Estimated by a model fitted to DFT

With ML-estimated r2SCAN+rVV10, we obtain for tetragonal CoGa$_{3}$ (111) on MAX-phase Ti$_{2}$AlN (0001) a work of separation of 4.03 J/m².
With ML-estimated r2SCAN+rVV10, we obtain for cubic Yb (111) on tetragonal Nb$_{5}$Si$_{3}$ (110) a work of separation of 2.42 J/m².
Calculations on rhombohedral Ba$_{2}$PCl (0001) on monoclinic Y$_{2}$SiO$_{5}$ (11-1) with ML-estimated r2SCAN+rVV10 yield a work of separation of 0.68 J/m².
Calculations on fcc Pd (110) on cubic ScPtSb (110) with ML-estimated r2SCAN+rVV10 (remark: this method failed a lab check: work of separation) yield a work of separation of 3.18 J/m².
With ML-estimated r2SCAN+rVV10, we obtain for orthorhombic TiSi (110) on cubic Nb$_{3}$Al$_{2}$C (110) a work of separation of 3.8 J/m².
Calculations on Td-WTe$_{2}$ (001) on rock-salt MgO (100) with ML-estimated r2SCAN+rVV10 (remark: this method failed a lab check: work of separation) yield a work of separation of 0.38 J/m².
With ML-estimated r2SCAN+rVV10, we obtain for cubic Cu$_{3}$Au (111) on corundum-type Mg$_{4}$Nb$_{2}$O$_{9}$ (0001) (remark: this method failed a lab check: work of separation) a work of separation of 0.77 J/m².
With ML-estimated r2SCAN+rVV10, we obtain for Pa-3 CuS2(110) on Pnma SrNbO3(010) a work of separation of 1.92 J/m².
With ML-estimated r2SCAN+rVV10, we obtain for Fd-3m NdPt2(110) on R-3m RbNdO2(10-14) (remark: this method failed a lab check: work of separation) a work of separation of 1.22 J/m².
Calculations on orthorhombic Zr$_{2}$Se (110) on cubic BeSe (110) with ML-estimated r2SCAN+rVV10 (remark: this method failed a lab check: work of separation) yield a work of separation of 1.39 J/m².
With ML-estimated r2SCAN+rVV10, we obtain for cubic Laves phase HfMo$_{2}$ (110) on hexagonal Ti$_{2}$InN (0001) a work of separation of 4.35 J/m².
With ML-estimated r2SCAN+rVV10, we obtain for P63/mmc Dy(10-10) on Fm-3m SrO(100) (remark: this method failed a lab check: work of separation) a work of separation of 1.23 J/m².
With ML-estimated r2SCAN+rVV10, we obtain for fcc Pt (110) on orthorhombic Ru$_{5}$Si$_{3}$ (010) a work of separation of 4.48 J/m².
Calculations on cubic SrTl (110) on hexagonal Cd (0001) with ML-estimated r2SCAN+rVV10 yield a work of separation of 1.22 J/m².
With ML-estimated r2SCAN+rVV10, we obtain for Fm-3m Pt(100) on Pnma Na2S5(110) (remark: this method failed a lab check: work of separation) a work of separation of 1.79 J/m².
Calculations on F-43m BAs(110) on Fd-3m Ge(111) with ML-estimated r2SCAN+rVV10 yield a work of separation of 1.65 J/m².
With ML-estimated r2SCAN+rVV10, we obtain for cubic Laves phase YNi$_{2}$ (100) on wurtzite CuI (10-10) (remark: this method failed a lab check: work of separation) a work of separation of 1.82 J/m².
With ML-estimated r2SCAN+rVV10, we obtain for orthorhombic YGe$_{3}$ (010) on tetragonal SrMoO$_{4}$ (101) (remark: this method failed a lab check: work of separation) a work of separation of 1.01 J/m².
With ML-estimated r2SCAN+rVV10, we obtain for CsCl-type YbPd (111) on hexagonal La (0001) a work of separation of 2.63 J/m².
Calculations on tetragonal WSi$_{2}$ (001) on cubic Sc$_{3}$InN (110) with ML-estimated r2SCAN+rVV10 yield a work of separation of 2.8 J/m².
Calculations on CsCl-type PrCd (111) on hexagonal WS$_{2}$ (0001) with ML-estimated r2SCAN+rVV10 (remark: this method failed a lab check: work of separation) yield a work of separation of 1.18 J/m².
Calculations on tetragonal NbAs (001) on trigonal Sc$_{2}$C (0001) with ML-estimated r2SCAN+rVV10 yield a work of separation of 3.1 J/m².
With ML-estimated r2SCAN+rVV10, we obtain for Zr (0001) on MoN (10−10) (remark: this method has passed no lab check, and failed one on pairs that react) a work of separation of 4.18 J/m².
With ML-estimated r2SCAN+rVV10, we obtain for NiAl (110) on La$_{2}$SiO$_{5}$ (−101) (remark: this method failed a lab check: a work of adhesion's change between two substrates) a work of separation of 1.25 J/m².